Machine-learning estimates, not calculations

Compound; Theory; Remark; W_sep [J/m2]
NbC(100) (Fm-3m) with a Cu(100) (Fm-3m) overlayer; ML-predicted r2SCAN+rVV10; -; 2.3
TiAl(101)/Ta-terminated TaN(10−11) (tungsten carbide structure); ML-predicted r2SCAN+rVV10; this method has passed no lab check, and failed one on pairs that react; 3.9
TbMg(100) (Pm-3m) with a ScSe(100) (Fm-3m) overlayer; ML-predicted r2SCAN+rVV10; -; 2
AgMg(110)/TaN(110) (rock salt structure); ML-predicted r2SCAN+rVV10; this method has passed no lab check, and failed one on pairs that react; 2.8
Fddd BaAu2P4(001) on P-4m2 CdZnTe2(100) [zincblende (110)]; ML-predicted r2SCAN+rVV10; -; 0.6
C2/m TaTe2(20-1) on P-3m1 La2O2S(0001); ML-predicted r2SCAN+rVV10; this method failed a lab check: work of separation; 0.4
Ba2NF(01-12) (R-3m) with a Mo2C(101) (Pbcn) overlayer; ML-predicted r2SCAN+rVV10; this method failed a lab check: work of separation; 1.8
AgBr(111) (Fm-3m) with a PdSi(011) (Pnma) overlayer; ML-predicted r2SCAN+rVV10; this method failed a lab check: work of separation; 1
Bi(0001) on Ta2C(0001) (anti-CdI2 structure); ML-predicted r2SCAN+rVV10; this method has passed no lab check, and failed one on pairs that react; 2
Pb(111) on TaB(101) (CrB structure); ML-predicted r2SCAN+rVV10; this method has passed no lab check, and failed one on pairs that react; 2
Nb5Se4(100) (I4/m) with a TaSe3(001) (P21/m) overlayer; ML-predicted r2SCAN+rVV10; -; 1
Pb(111) on HfC(001) (rock salt structure); ML-predicted r2SCAN+rVV10; this method has passed no lab check, and failed one on pairs that react; 1.4